Formula & Space group & Theory & E$_{form}$ [eV atom⁻¹] \\
\hline
N$_{2}$O$_{7}$Sn$_{2}$ & No. 14 & ML-r²SCAN+U & -0.89 \\